# Surrogate-model predictions for materials that may not exist

We ran ML-HSE06 hybrid DFT on the (100) face of MgTm₂S₄ (magnesium thulium sulfide) (space group Pnma, #62) (from the bulk band edges) (remark: 4f levels left out) and found that its E_vac − E_VBM is 6.9 eV.
When BaGaCuFeO5 (space group P4mm) is calculated with ML-r²SCAN+U and HSE06, the optical dielectric constant is 4.3.
When a Zn_{Cu} center in Cu₂SiTe₄Zn (space group I4̄2m, #121) (under the most favorable growth conditions for the defect) is calculated with ML-r²SCAN+rVV10 with HSE06 band edges (remark: further charges may be stable), the midgap formation energy is 0.6 eV.
When ClIrTe (space group Pm3̄m, #221) (for T = 300 K) is calculated with ML-r²SCAN+rVV10, the lattice thermal conductivity without isotope scattering is 9 W/m·K.
We ran ML-r²SCAN+rVV10 on SrLa5W2O12Cl5 (space group P-1) and found that its estimated energy gap is 3.6 eV.
We ran ML-r2SCAN meta-GGA on Cs₂NaAlCl₆ (cesium sodium aluminum chloride) (space group Fm3̄m, #225) and found that its ε∞ (r2SCAN) is 2.7.
When Ga₂GeI₈ (space group C2/m, #12) is calculated with ML-r²SCAN+rVV10, the rigidity modulus is 5 GPa.
We ran ML-r²SCAN+rVV10 on the (113) face of BaRb₄Te₃ (barium rubidium telluride) (space group P4/mmm, #123) (from the bulk band edges) and found that its E_vac − E_VBM is 3.7 eV.
We ran ML-r²SCAN+rVV10 on C6H22B10Ge2 (space group P2/c) and found that its effective mass (holes) is 5 m_0.
When Mg vacancy hopping in MgNi₄O₈ (magnesium nickel oxide) (space group R3̄m, #166) (ion charge: 2, path: the easiest) is calculated with ML-r²SCAN+U on a learned potential's paths, the migration barrier is 1.3 eV.
When an As_{S} center in Mg₄STe₃ (space group Pmm2, #25) is calculated with an ML model of the study of a defect (r²SCAN+rVV10, against HSE06's band edges, with one trapped carrier's self-interaction removed) (remark: further charges may be stable), the ΔEf of the defect at midgap under optimal growth conditions for its formation is 0.5 eV.
When an erbium(101̄0) [P6₃/mmc] contact to scandium(III) sulfide (001) [Fddd] is calculated with ML-r²SCAN+rVV10 with HSE06 band edges (remark: this method failed a lab check; 4f levels left out), the barrier height ΦBn is 0.1 eV.
We ran ML-r2SCAN meta-GGA on EuK₃O₇Si₂ (space group P6₃/mmc, #194) and found that its effective mass (holes) is 6 m_0.
When Pm-3m TbHg(110) on C2/c BiVO4(11-1) is calculated with ML-r²SCAN+rVV10 (remark: this method failed a lab check), the interfacial work of separation is 2.4 J/m^2.
We ran ML-r2SCAN meta-GGA on a neutral V_{Ti} center in Ti₂BiO (titanium bismuth oxide) (space group Cmcm, #63) (Ti-rich limit) and found that its defect formation energy is 1.1 eV.
We ran an ML model of a learned potential on a-Ge₂₉Se₂₈Si₂₀Te₂₃ and found that its mass density (ρ) is 4.3 g/cm^3.
We ran ML-RPBE on the (010) face of Y₃Mn₃Al intermetallic (space group Cmcm, #63) and found that its *COOH adsorption energy ΔE from RPBE is -2.3 eV.
When Zr2Mn2C3O (space group R-3m) is calculated with ML-r2SCAN meta-GGA, the rigidity modulus is 121 GPa.
When Ca₂Co₄Cu₅Ag intermetallic (space group Cmcm, #63) is calculated with ML-r2SCAN meta-GGA, the estimated energy gap is 0.0 eV.
When a germanium(100) [Fd3̄m]/Sm₂O₂Se(011̄1) [P3̄m1] junction is calculated with ML-r²SCAN+rVV10 (remark: this method failed a lab check), the interfacial work of separation is 0.9 J/m^2.
When Bi₂GeNb₂O₁₃Sm₂ (space group I4₁/a, #88) is calculated with ML-r2SCAN meta-GGA (remark: 4f levels left out), the estimated energy gap is 3.3 eV.
We ran ML-r2SCAN meta-GGA on LaZn₁₀Al₂ intermetallic (space group Fmmm, #69) and found that its compression modulus is 87 GPa.
We ran ML-r2SCAN meta-GGA on InAg₂PdCl₉ (indium silver palladium chloride) (space group P1̄, #2) and found that its effective mass (holes) is 3 m_0.
When Co₂O₄SSn (space group P2₁/c, #14) is calculated with ML-r²SCAN+rVV10, the compression modulus is 128 GPa.
We ran an ML model of a dielectric-dependent hybrid+SOC on CaZr0.75Sn0.25O3/YScO3 on NaNbO3(001) (remark: this method failed a lab check) and found that its valence band offset Ev(CaZr₀.₇₅Sn₀.₂₅O₃) − Ev(YScO₃) is -0.7 eV.
When monolayer PbI2 on Sn(101) is calculated with ML-r²SCAN+rVV10 with HSE06 band edges (remark: this method failed a lab check), the barrier height ΦBn is -0.1 eV.
We ran ML-r2SCAN meta-GGA on the (112) face of Al₃Fe intermetallic (space group P4/mmm, #123) and found that its work function Φ is 4.3 eV.
When SrCaF4 (space group I4/mcm) is calculated with ML-PBEsol+U (remark: without LO-TO splitting), the highest-frequency Γ mode without LO–TO splitting is 389 cm-1.
When BeGe₂SSe₅ (space group P3m1, #156) is calculated with ML-r²SCAN+rVV10, the compression modulus is 35 GPa.
When P on S's site in Ag2ZnBi2S5 (space group Cm) (in the growth that favours it most) is calculated with ML-r²SCAN with HSE06 band edges (remark: further charges may be stable), the midgap formation energy is 1.1 eV.
We ran ML-r2SCAN meta-GGA on AgAs₂ (silver arsenide) (space group P2₁/c, #14) and found that its optical dielectric constant is 16.
We ran ML-r²SCAN+rVV10 with HSE06 band edges on aluminum antimonide (100) [F4̄3m] with an iridium triphosphide (100) [Im3̄] overlayer, fit 2 and found that its valence band offset Ev(IrP₃) − Ev(AlSb) is 1.0 eV.